BiSb2RuO8 (P-421c) by ML-r2SCAN -> predicted VBM–CBM gap 0.12 eV
PtCd2Cl5 (Amm2) by ML-r2SCAN+U+rVV10 -> predicted VBM–CBM gap 0.50 eV